A fitted model's guesses for materials that may not exist:

We ran ML-r2SCAN with HSE06 band edges on Zr_La in La2Hf2O7 (C2/m) (remark: further charges may be stable) and found that its donor level (+1/0) above E_v is 5.11 eV.

We ran ML-r2SCAN+rVV10 on CdBi2Te3As4 (R-3m) and found that its predicted electronic band gap is 0.00 eV.

We ran ML-r2SCAN+rVV10 with HSE06 band edges on Im-3m W(111) on P4/nmm BaHfN2(001) (remark: this method failed a lab check) and found that its E_c − E_F at the interface is 0.04 eV.

When BaPd4As12 (Im-3) is calculated with ML-r2SCAN+rVV10, the bulk modulus B is 101 GPa.